the cubic sodium(110)/tetragonal Ca₄As₂O(001) interface was studied in ML-r2SCAN+rVV10 with HSE06 band edges (remark: this method failed a lab check), where its electron barrier equals 0.25 eV.
Within ML-r2SCAN+rVV10 with HSE06 band edges, Fm-3m Co2MnSi(110) on Ia-3 In2O3(110) (remark: this method failed a lab check) is found to have an electron barrier of -0.30 eV.
Within ML-r2SCAN+rVV10 with HSE06 band edges, the cubic gold(111)/monoclinic lutetium pyrosilicate (010) interface (remark: this method failed a lab check) is found to have an electron barrier of 4.25 eV.
Within ML-r2SCAN+rVV10 with HSE06 band edges, the tetragonal molybdenum disilicide (001)/cubic cesium hexafluorogermanate (111) interface, lattice match 4 (remark: this method failed a lab check) is found to have an electron barrier of 2.76 eV.
the rhombohedral antimony(01-15)/orthorhombic magnesium tetraboride (100) interface was studied in ML-r2SCAN+rVV10 with HSE06 band edges (remark: this method failed a lab check), where its electron barrier equals 1.21 eV.
Within ML-r2SCAN+rVV10 with HSE06 band edges, the hexagonal cobalt(10-11)/rhombohedral RbTmO₂(0001) interface, lattice match 3 (remark: this method failed a lab check; 4f levels left out) is found to have an electron barrier of 4.38 eV.
Within ML-r2SCAN+rVV10 with HSE06 band edges, the cubic silver(111)/trigonal lanthanum oxyselenide (01-11) interface (remark: this method failed a lab check) is found to have an electron barrier of 1.42 eV.
the tetragonal niobium phosphide (101)/orthorhombic SrGa₂Te₄(010) interface was studied in ML-r2SCAN+rVV10 with HSE06 band edges (remark: this method failed a lab check), where its electron barrier equals -0.04 eV.
the tetragonal indium(110)/indium monoselenide (0001) [P-6m2] interface was studied in ML-r2SCAN+rVV10 with HSE06 band edges (remark: this method failed a lab check), where its electron barrier equals -0.24 eV.
Within ML-r2SCAN+rVV10 with HSE06 band edges, I4/mmm NbGa3(112) on Pc Ag2ZnSiO4(010) (remark: this method failed a lab check) is found to have an electron barrier of 0.22 eV.
the cubic niobium(110)/cubic zinc sulfide (100) interface, lattice match 2 was studied in ML-r2SCAN+rVV10 with HSE06 band edges (remark: this method failed a lab check), where its electron barrier equals 1.51 eV.
the hexagonal manganese arsenide (10-10)/hexagonal actinium bromide (10-10) interface was studied in ML-r2SCAN+rVV10 with HSE06 band edges (remark: this method failed a lab check), where its electron barrier equals 1.95 eV.
the hexagonal tantalum diboride (0001)/tetragonal Cu₂CdSiTe₄(110) interface was studied in ML-r2SCAN+rVV10 with HSE06 band edges (remark: this method failed a lab check), where its electron barrier equals 0.64 eV.
P-6m2 WN(10-10) on P-3m1 CaCd2P2(0001) was studied in ML-r2SCAN+rVV10 with HSE06 band edges (remark: this method failed a lab check), where its electron barrier equals 1.55 eV.
the cubic cobalt(111)/orthorhombic bismuth trifluoride (010) interface was studied in ML-r2SCAN+rVV10 with HSE06 band edges (remark: this method failed a lab check), where its electron barrier equals 1.61 eV.
Within ML-r2SCAN+rVV10 with HSE06 band edges, Pmmn Cu3Ge(001) on P63/mmc MoSe2(0001) (remark: this method failed a lab check) is found to have an electron barrier of 0.52 eV.